Rh<sub>2</sub>GeS<sub>5</sub> [P-6m2] by ML-r²SCAN+U+rVV10 => mean atomic volume 18.7 Å^3/atom